Surrogate-model predictions for materials that may not exist

monoclinic sodium thallium lanthanum sulfide (NaTl₂LaS₃) [#11], substitutional P on the S site, Δμ at the growth limit of lowest defect ΔH_f
functional: ML-r2SCAN+rVV10 with HSE06 band edges
remark: further charges may be stable
formation energy with the Fermi level at midgap: 0.9 eV

orthorhombic Co₂GeO₉Zn₃ [#44]
functional: ML-r2SCAN
m_h*: 4 m_e

orthorhombic Ba-Ag-Sn compound BaAg₂Sn [#36]
functional: ML-r2SCAN
E_form: -0.4 eV/atom

tetragonal CuGa₃S₂Se₂ [#115], temperature: 300
functional: ML-r2SCAN+rVV10
κ_L (avg., isotopically pure, 300 K, r2SCAN-BTE): 9 W/(m·K)

Li8NpO6 [I41/a], (100) surface, from the bulk band edges
functional: ML-r2SCAN+U
E_vac − E_VBM: 3.4 eV

orthorhombic lanthanum manganese nitride (La₂MnN₃) [#71]
functional: ML-r2SCAN
shear modulus μ: 86 GPa

amorphous nickel-gold-boron (48 at.% Ni, 38 at.% Au and 14 at.% B)
functional: ML-r2SCAN
remark: a learned potential made the glass
volumetric mass density: 13.2 g/cm³

P21/c Ag2SiS3(10-1) on Ama2 Sr2SnS4(100)
functional: ML-r2SCAN+rVV10 with HSE06 band edges
VBO (film − the substrate): 0.7 eV

amorphous Fe72B26Hf2
functional: ML-r2SCAN
remark: a learned potential made the glass
volumetric mass density: 7.5 g/cm³

non-crystalline tin-arsenic-antimony-selenium (46 at.% Sn, 27 at.% As, 9 at.% Sb and 18 at.% Se)
functional: ML-r2SCAN
remark: a learned potential made the glass
DC dielectric constant: 32

Pmn21 Cu2CdGeS4(010) on I-42m Cu2CdGeSe4(001)
functional: ML-r2SCAN+rVV10 with HSE06 band edges
VBO (film − the substrate): -0.6 eV

monoclinic As₃N₂SeY₆ [#12]
functional: ML-r2SCAN
E_form: -1.8 eV/atom